Calculated results with some random noise added

[approximate HSE] ZrSiO4 (space group I41/amd), La on Zr's site next to La on Zr's site: pairing energy for La_Zr (q = -1) + La_Zr (q = -1) -> (La_Zr-La_Zr) (q = -2) (positive if bound) = -0.05 eV
[approximate HSE] HfO2 (space group Pca2_1, orthorhombic), La_Hf–Mg_Hf pair: trap level Et − Ev (-/0) = 0.83 eV
[approximate HSE] alpha-GaN, O_N–N_i pair (remark: O_N–N_i(-2) has rearranged away from the named sites): pairing energy for EF at the CBM (positive if bound) = 2.23 eV
[approximate r²SCAN] monoclinic ZrO2, La_i migration, +3 charge state: barrier to migration in the [1 -1 0] direction = 1.77 eV
[approximate HSE] h-BN (space group P63/mmc), C on B's site next to N on B's site (remark: some electrons of C_B–N_B(-2) may be the host's own; the host may rearrange around N_B(-1)): pairing energy for C_B (q = -1) + N_B (q = -1) -> (C_B-N_B) (q = -2) (positive if bound) = 2.13 eV
[approximate HSE] diamond cubic Si (space group Fd-3m), Se on Si's site next to interstitial F: trap depth Ec − Et (0/+) = -0.01 eV
[approximate HSE] zinc-blende InP (space group F-43m, cubic), C_P–V_P pair (remark: at or just beyond a band edge in HSE06): trap level Et − Ev (2-/0) = 1.91 eV
[approximate HSE] HfSiO4 (space group I4_1/amd, tetragonal), La_Hf–La_Hf pair: pairing energy for La_Hf (q = -1) + La_Hf (q = 0) -> (La_Hf-La_Hf) (q = -1) (positive if bound) = 0.14 eV